# Estimates from a network trained on simulations for materials that may not exist (not first-principles results)

[ML-r2SCAN meta-GGA] SiO2/RhIr interface (remark: a learned potential made the glass): unrelaxed work of separation = 0.57 J/m²
[ML-r2SCAN meta-GGA] AlGa4Au3Y2 (P-4m2, no. 115): plasma frequency = 5.04 eV